Rough figures, taken from calculations and perturbed at random

formula, symmetry, system, method, remark, result
HfO2, P21/c, "-5 state of the Al_Hf-V_Hf pair, monoclinic", approximate r2SCAN, "The guest and the vacancy have formal charges of one sign, so they may repel, and be kept together only by the definition", migration energy (along [0 0 1]) 2.06 eV
Si, Fd-3m, "interstitially diffusing Zr with charge +1, diamond-cubic, unpaired electrons: 3", approximate r2SCAN, "If the spin changes on the way, to 1 unpaired electrons, the barrier in r2SCAN could be as low as 2.15 eV; If the spin changes on the way, to 1 unpaired electrons, the barrier in HSE06 could be as low as 2.20 eV", diffusion barrier (in all three dimensions) 2.83 eV